Estimates, from a fitted model

# ML-estimated point of fusion [kelvins]; ML-estimated highest phonon frequency ω_max [cm⁻¹]; ML-estimated volume per atom [Å³]
I2O7: 465 910 14.39
copper indium vanadium selenide (CuInV2Se6): 1077 318 21.9
Gd6Ga7Pt7 intermetallic: 1730 207 19.42
titanium tungsten oxide (Ti2WO6) (P4_2/mnm): 2024 786 10.69
GdSn intermetallic: 1763 151 27.8
Ti0.31Mn2.69 intermetallic: 1527 335 12.81
KSeZrN (Pnma): 1564 579 20.7
Li2Te2O7: 1183 821 10.78
cesium potassium bismuth bromide (Cs2KBiBr6): 912 178 39.8
Ca0.6Sr0.4F2: 1549 356 14.60
Ge3Au5: 780 192 17.61
GePt2: 1487 232 16.12
Hf5Te3 (P63/mcm): 2260 181 23.8
DyAl3 intermetallic: 1617 303 19.27
lutetium europium vanadium oxide (Lu0.99Eu0.01VO4): 2042 901 12.88
europium terbium oxide (EuTb4O7) (Pmn2_1): 2439 585 14.93
cerium rubidium iodide (CeRb3I6): 875 143 49.2
Rb2KHg4CuCl13: 627 343 27.9
rubidium gallium chloride (Rb3GaCl6): 783 324 30.5
molybdenum selenide (MoSe3): 1093 361 22.1
Ge0.35Sn0.65S: 954 313 23.2
EuCu intermetallic: 901 150 26.7
Zn3SiH2: 624 1184 13.47
Tb0.2Nd0.8Sb1.01O0.015: 2184 169 30.8